Machine-learning estimates, not calculations

ML-HSE06 gives As on O's site next to Hf on Al's site in alpha-Al2O3 (R-3c) (remark: shallow levels aren't counted) a charge-state transition level (+1/+2) referenced to the VBM of 2.27 eV. estimated HSE06 predicts that Ca on Hf's site next to Ta on Hf's site in HfZrO4 (Pc) (an ordered alloy) (remark: shallow levels aren't counted) has a charge-state transition level (-5/-3) referenced to the VBM of 5.38 eV.